# Properties predicted by machine learning for materials that may not exist (not calculations)

[ML-r²SCAN+rVV10] a-C0.53P0.41Nb0.06 (mass density 3.052 g cm⁻³) (remark: a learned potential made the glass): elastic modulus (E) = 324 GPa